Q: What does ML-DFT-r2SCAN give for MgAgAl4 (Cmcm)?
A: The sunlight absorbed by an opaque piece is 20.5 %.

Task: estimate the ML-DFT-r2SCAN result for monoclinic Zr6BP2 (C2/m, monoclinic).
Answer: sunlight absorbed by an opaque piece 46.1 %

Q: What does ML-DFT-r2SCAN give for tetragonal Y9GaSn2 (P4/mmm, tetragonal)?
A: The sunlight absorbed by an opaque piece is 44.8 %.

Q: What does ML-DFT-r2SCAN give for monoclinic Sc6Fe4CN8 (P2/c, monoclinic)?
A: The sunlight absorbed by an opaque piece is 61.8 %.

Q: What does ML-DFT-r2SCAN give for monoclinic Mg2NiGa6 (C2/m, monoclinic)?
A: The sunlight absorbed by an opaque piece is 26.0 %.

Q: What does ML-DFT-r2SCAN give for Hf3InAgAu6 (P4/nmm)?
A: The sunlight absorbed by an opaque piece is 40.0 %.

Q: What does ML-DFT-r2SCAN give for monoclinic YLuTh2W4C6 (Cm, monoclinic)?
A: The sunlight absorbed by an opaque piece is 48.6 %.

Q: What does ML-DFT-r2SCAN give for Y8CP3Te4 (R-3m)?
A: The sunlight absorbed by an opaque piece is 65.5 %.